Estimates, from a fitted model

ML-estimated polycrystalline Young's modulus [GPa]:
Nb$_{2}$S$_{5}$ = 73
MnNbCrTiCaC$_{5}$ = 319
Si$_{0.98}$Hf$_{0.02}$O$_{2}$ = 96
Ta$_{4}$Al$_{9}$V$_{2}$ = 233
TiV$_{2}$O$_{7}$ = 95
LiMnBi = 53
La$_{4}$N$_{2}$Se$_{2}$S = 84
Er$_{2}$Si$_{1.9}$Ge$_{0.1}$O$_{7}$ [C2/m] = 187
Zr$_{0.09}$Pt$_{0.91}$ = 217
F$_{2}$RhS = 75
V$_{3}$Si$_{2}$ = 292
Mn$_{2.2}$Nb$_{0.8}$ = 211
Y$_{3}$Sb$_{5}$O$_{12}$ = 86
NdBiTe$_{3}$ = 54
Mn$_{2}$BAu = 174
SiAl$_{4}$Se$_{4}$ = 63